Estimated by a model fitted to DFT

| Formula | Symmetry | System | Functional | Result |
|---|---|---|---|---|
| zincite (ZnO) | - | Sr-S pair (Sr_Zn–S_O) | ML-predicted hybrid DFT (HSE06) | binding energy for S_O (q = +2) + Sr_Zn (q = 0) → (S_O–Sr_Zn) (q = +2) (positive if bound) 0.34 eV |
| beta-Si3N4 | - | Zr-Zn pair (Zr_Si–Zn_Si) | ML-estimated hybrid DFT (HSE06) | binding energy for neutral pair from neutral constituents (positive if bound) 0.41 eV |
| 2H-MoS2 | P63/mmc | Mg on Mo's site next to interstitial Li | ML-predicted hybrid DFT (HSE06) | binding energy for Mg_Mo (q = -2) + Li_i (q = +1) → (Mg_Mo–Li_i) (q = -1) (positive if bound) 1.03 eV |
| cubic Y2O3 | - | Ti-Al pair (Ti_Y–Al_Y) | ML-predicted hybrid DFT (HSE06) | binding energy for Al_Y (q = +1) + Ti_Y (q = +1) → (Al_Y–Ti_Y) (q = +2) (positive if bound) 0.25 eV |
| Si-I | - | Cl-Pt pair (Cl_i–Pt_Si) | ML-predicted hybrid DFT (HSE06) | binding energy for Pt_Si (q = 0) + Cl_i (q = +1) → (Pt_Si–Cl_i) (q = +1) (positive if bound) 0.96 eV |
| ceria (CeO2) | - | Li-vacancy pair (Li_i–V_Ce) | estimated hybrid DFT (HSE06) | binding energy for V_Ce (q = -2) + Li_i (q = +1) → (V_Ce–Li_i) (q = -1) (positive if bound) 1.87 eV |
| diamond (C) | - | F-Si pair (F_i–Si_C) | ML-predicted hybrid DFT (HSE06) | binding energy for neutral pair from neutral constituents (positive if bound) 0.55 eV |
| A-type La2O3 | - | Ti-Sr pair (Ti_La–Sr_La) | estimated hybrid DFT (HSE06) | binding energy for neutral pair from neutral constituents (positive if bound) 3.63 eV |
| zircon-type ZrSiO4 | - | F-As pair (F_i–As_O) | surrogate hybrid DFT (HSE06) | binding energy for As_O (q = -1) + F_i (q = -1) → (As_O–F_i) (q = -2) (positive if bound) 0.08 eV |
| 4H-SiC | - | Si-Zn pair (Si_i–Zn_C) | surrogate hybrid DFT (HSE06) | binding energy for Fermi energy at the valence band edge (positive if bound) 1.91 eV |
| anatase (TiO2) | - | Se-Na pair (Se_O–Na_Ti) | ML-predicted hybrid DFT (HSE06) | binding energy for Fermi energy at the conduction band edge (positive if bound) 0.28 eV |
| 2H-WSe2 | - | C-C pair (C_i–C_Se) | ML-hybrid DFT (HSE06) | binding energy for C_Se (q = -1) + C_i (q = +2) → (C_Se–C_i) (q = +1) (positive if bound) 2.89 eV |
| α-quartz GeO2 | P3121 | vacancy-Ti pair (V_Ge–Ti_Ge) | ML-hybrid DFT (HSE06) | binding energy for Ti_Ge (q = 0) + V_Ge (q = -4) → (Ti_Ge–V_Ge) (q = -4) (positive if bound) 0.83 eV |
| zinc-blende GaAs | - | Si-In pair (Si_As–In_Ga) | ML-hybrid DFT (HSE06) | binding energy for neutral pair from neutral constituents (positive if bound) -0.04 eV |
| θ-Al2O3 | C2/m | In on Al's site next to Sn on Al's site | surrogate hybrid DFT (HSE06) | binding energy for In_Al (q = 0) + Sn_Al (q = -1) → (In_Al–Sn_Al) (q = -1) (positive if bound) 0.17 eV |
| monoclinic ZrO2 | P21/c | Y on Zr's site next to interstitial Cu | surrogate hybrid DFT (HSE06) | binding energy for Y_Zr (q = -1) + Cu_i (q = +1) → (Y_Zr–Cu_i) (q = 0) (positive if bound) 0.33 eV |
| w-AlN | - | nitrogen divacancy (V_N–V_N) | estimated hybrid DFT (HSE06) | binding energy for V_N (q = -1) + V_N (q = -1) → (V_N–V_N) (q = -2) (positive if bound) 0.97 eV |
| wurtzite GaN | - | Hf-Ca pair (Hf_Ga–Ca_Ga) | ML-predicted hybrid DFT (HSE06) | binding energy for Ca_Ga (q = 0) + Hf_Ga (q = +1) → (Ca_Ga–Hf_Ga) (q = +1) (positive if bound) 0.24 eV |
| monoclinic Ga2O3 | - | Ca-C pair (Ca_Ga–C_Ga) | ML-hybrid DFT (HSE06) | binding energy for C_Ga (q = +1) + Ca_Ga (q = +1) → (C_Ga–Ca_Ga) (q = +2) (positive if bound) 1.15 eV |
| zinc-blende GaP | F-43m | In on Ga's site next to Mo on Ga's site | ML-hybrid DFT (HSE06) | binding energy for neutral pair from neutral constituents (positive if bound) 0.08 eV |
| bixbyite In2O3 | Ia-3 | Fe-Cd pair (Fe_i–Cd_In) | surrogate hybrid DFT (HSE06) | binding energy for Fermi energy at mid-gap (positive if bound) 1.34 eV |
| diamond-cubic Ge | Fd-3m | Cu-O pair (Cu_i–O_Ge) | ML-estimated hybrid DFT (HSE06) | binding energy for neutral pair from neutral constituents (positive if bound) 1.19 eV |
| HfZrO4 | Pc | N on O's site next to Ti on Zr's site, an ordered alloy | ML-estimated hybrid DFT (HSE06) | binding energy for N_O (q = -1) + Ti_Zr (q = 0) → (N_O–Ti_Zr) (q = -1) (positive if bound) 0.21 eV |
| InGaZnO4 | P2/m | H-Sr pair (H_i–Sr_In), chemically ordered alloy | surrogate hybrid DFT (HSE06) | binding energy for Sr_In (q = -1) + H_i (q = +1) → (Sr_In–H_i) (q = 0) (positive if bound) 0.65 eV |
| C-type Sc2O3 | - | Zr-Br pair (Zr_Sc–Br_O) | ML-estimated hybrid DFT (HSE06) | binding energy for neutral pair from neutral constituents (positive if bound) 0.97 eV |
| BN | F-43m | Sr-Hf pair (Sr_B–Hf_B) | ML-predicted hybrid DFT (HSE06) | binding energy for Hf_B (q = 0) + Sr_B (q = -1) → (Hf_B–Sr_B) (q = -1) (positive if bound) 0.8 eV |
| zinc-blende InP | F-43m | As on In's site next to a vacancy of P | surrogate hybrid DFT (HSE06) | binding energy for neutral pair from neutral constituents (positive if bound) 1.36 eV |
| monoclinic HfO2 | - | Li-B pair (Li_i–B_Hf) | estimated hybrid DFT (HSE06) | binding energy for B_Hf (q = 0) + Li_i (q = +1) → (B_Hf–Li_i) (q = +1) (positive if bound) 1.29 eV |
| fluorite CaF2 | - | Li-Ga pair (Li_i–Ga_Ca) | ML-estimated hybrid DFT (HSE06) | binding energy for Ga_Ca (q = -1) + Li_i (q = +1) → (Ga_Ca–Li_i) (q = 0) (positive if bound) 1.14 eV |
| 2H-WS2 | P63/mmc | N on S's site next to Zn on W's site | surrogate hybrid DFT (HSE06) | binding energy for Fermi energy at the valence band edge (positive if bound) 0.21 eV |
| CuAu-I ordered In0.5Ga0.5As | P-4m2 | H-Mg pair (H_i–Mg_Ga), chemically ordered alloy | ML-hybrid DFT (HSE06) | binding energy for Fermi energy at the valence band edge (positive if bound) 0.56 eV |